compound	method	interfacial energy σ [J m-2]
PdSn3 on ZnTe(110)	ML-DFT (r2SCAN)	0.6